Learned estimates of DFT results for known or invented materials (not simulated directly).

Calculations on Zr on As's site in ZrAs2O5 (C2/c) (in the growth that favours it most) with ML-r²SCAN with HSE06 band edges (remark: further charges may be stable) yield an E_form (E_F at midgap) of 2.0 eV.